Machine-learning estimates for possibly hypothetical materials (not simulated directly):

ML-r2SCAN+rVV10 run on film of Pnma Ca2Ge(001) on Pnma LaBO3(101) (remark: this method failed a lab check) finished: work of separation per unit area = 1.12 J m⁻²
ML-r2SCAN+rVV10 run on C12H36PtBiI12N4 (001) [P-1], from the bulk band edges finished: ionisation energy = 5.31 eV
ML-DFT-HSE06 run on La4Al2O9 [P21/c], Cu on the O site (Cu_O) (remark: further charges may be stable) finished: transition level ε(0/−) measured from the VBM = 4.19 eV
ML-HSE06+SOC run on Al0.625Ga0.375As0.875Sb0.125–Ge1−xSnx (x = 0.03125) heterointerface on GaAs(110) (remark: this method failed a lab check) finished: band offset CBM(Ge0.96875Sn0.03125) − CBM(Al0.625Ga0.375As0.875Sb0.125) = -0.20 eV